Learned estimates of DFT results for real and hypothetical materials (not calculations)

With ML-r²SCAN, we obtain for BiHf2F11 in Ibam (at 300 K) a phonon thermal conductivity of the isotopically pure crystal of 1.05 W/m·K.
Calculations on Ag2 Ge1 O1 Te2 in Cmc2₁, orthorhombic with ML-r2SCAN and r2SCAN+rVV10 yield a high-frequency dielectric constant of 10.5.
Calculations on F on O's site in PbCO3 in Pnma with ML-HSE (remark: further charges may be stable) yield a charge-state transition level (+/0) referenced to the VBM of 3.18 eV.
With ML-r2SCAN+rVV10 with HSE06 band edges, we obtain for P-6m2 ZrTe(10-11) on Fd-3m ZnAl2S4(100) (remark: this method failed a lab check) an n-type Schottky barrier height of 0.80 eV.
Calculations on the (11-20) surface of CaGa6Si in R-3m with ML-r²SCAN yield a workfunction of 4.15 eV.
Calculations on ZnTe/Zn0.4375Cd0.5625S0.5625Se0.0625Te0.375 on InSb(001) with ML-HSE06 + spin-orbit coupling (remark: this method failed a lab check) yield a valence band offset Ev(first layer) − Ev(second layer) of 0.25 eV.
With ML-HSE06 + spin-orbit coupling, we obtain for Hg₀.₃₁₂₅Mg₀.₆₈₇₅S/AlP₀.₈₇₅Sb₀.₁₂₅, strained to InP (001) (remark: this method failed a lab check) a valence band offset Ev(first layer) − Ev(second layer) of -1.28 eV.
With ML-r2SCAN+rVV10, we obtain for Al2 Ba2 Mg1 Sb4 in C2/m, monoclinic an estimated band gap of 0.00 eV.
With an ML model of a dielectric-dependent hybrid + spin-orbit coupling, we obtain for β-Al₁.₅In₀.₅O₃/β-AlIn₀.₂₅Ga₀.₇₅O₃, strained to β-Ga₂O₃ (2̄01) (remark: this method failed a lab check) a conduction band offset Ec(second layer) − Ec(first layer) of -0.38 eV.
Calculations on MgS/Si₀.₈₄₃₇₅Ge₀.₁₅₆₂₅, strained to ZnSe₀.₇₅Te₀.₂₅ (110) with ML-HSE06 + spin-orbit coupling (remark: this method failed a lab check) yield a valence band offset Ev(first layer) − Ev(second layer) of -2.30 eV.
With ML-r2SCAN+rVV10, we obtain for the ML PtTe₂/Ru(101̄1) interface an unrelaxed interfacial cleavage energy of 2.10 J/m².
Calculations on the Bi(0001)/BaO-ended BaZrO₃(001) (cubic perovskite structure) interface with ML-r2SCAN+rVV10 with HSE06 band edges yield an n-type Schottky barrier height of 2.84 eV.
With ML-r2SCAN+rVV10, we obtain for the Cd2 Cs1 Hf2 Na5 Se10(102) surface in I4̄2m, tetragonal a surface energy per unit area of 0.37 J/m².
Calculations on the Mn8 Si1(001) surface in Fmm2, orthorhombic with ML-RPBE yield an Ead of H using RPBE of -0.48 eV.
With ML-r2SCAN+rVV10, we obtain for As3 Li1 O12 Si2 in R3̄c, rhombohedral a B0 of 102 GPa.
With ML-r2SCAN+rVV10, we obtain for melt-quenched amorphous SiO₂-ZnO-Ga₂O₃ (molar ratio 67.7:29.7:2.6) (remark: a learned potential made the glass) an elastic modulus of 64 GPa.
With ML-r²SCAN, we obtain for Cu4 Pt2 Y3 in Amm2, orthorhombic a B0 of 105 GPa.
Calculations on Lu₃Hf in contact with amorphous Al₂O₃ with ML-r²SCAN (remark: a learned potential made the glass) yield a work of separation with slabs frozen at the interface geometry of 4.26 J/m².
Calculations on the (0001) surface of Ni3Pt in P63/mmc with ML-r²SCAN yield a DFT-r2SCAN CO adsorption energy of -1.78 eV.
With ML-GGA-PBEsol, we obtain for In8 K2 Se13 in P2/c, monoclinic an enthalpy of formation of -0.64 eV atom⁻¹.
Calculations on Be1 Cd1 Te2 in Ibam, orthorhombic with ML-r2SCAN+rVV10 yield an enthalpy of formation of -0.38 eV atom⁻¹.
With ML-HSE, we obtain for Fe1 Mn1 O4 Y1 in P2₁, monoclinic an estimated band gap of 2.43 eV.
Calculations on WAl2Ga in P4/mmm with ML-r²SCAN yield a B0 of 152 GPa.
Calculations on the (103) surface of ZrV2Tc2 in I4/mmm with ML-r²SCAN yield a workfunction of 4.11 eV.
With ML-r2SCAN+rVV10, we obtain for a NiSi₃P₄(102) [I4̄2m]/AlNbO₄(001) [C2/m] stack (remark: this method failed a lab check) an ideal work of separation (W_sep) of 0.59 J/m².
With ML-r2SCAN with HSE06's shift, we obtain for melt-quenched amorphous ZnO-WO₃-TeO₂ (molar ratio 41:33:26) (remark: a learned potential made the glass; this method failed a lab check) an estimated Tauc bandgap Eg of 3.99 eV.
Calculations on Si on B's site in CsNbB2O6 in Pmn21 (in the growth that favours it most) with ML-r2SCAN with HSE06 band edges (remark: further charges may be stable) yield a defect formation enthalpy with the Fermi energy at midgap of 0.14 eV.
With ML-HSE, we obtain for Ba4InH2RhCl6O5 in P-1 an estimated band gap of 3.63 eV.
Calculations on β-AlIn₀.₅Ga₀.₅O₃/β-Al₁.₂₅In₀.₅Ga₀.₂₅O₃, strained to β-AlIn₀.₂₅Ga₀.₇₅O₃ (010) with an ML model of a dielectric-dependent hybrid + spin-orbit coupling (remark: this method failed a lab check) yield a conduction band offset Ec(second layer) − Ec(first layer) of 0.39 eV.
With ML-r2SCAN+rVV10 with HSE06 band edges, we obtain for C2/m Ga2O3(100) on I4/m Ga2Te5(100) a valence band offset Ev(film) − Ev(substrate) of -1.87 eV.
With ML-r2SCAN with hybrid band edges, we obtain for amorphous B₀.₉Nb₀.₁O₁.₆ in contact with AlGaAs₂ (remark: a learned potential made the glass; this method failed a lab check) a conduction band offset (barrier for electrons) of 1.48 eV.
Calculations on melt-quenched amorphous Nb₂O₅-TiO₂ (molar ratio 85.2:14.8) with ML-r2SCAN+rVV10 (remark: a learned potential made the glass) yield an elastic modulus of 67 GPa.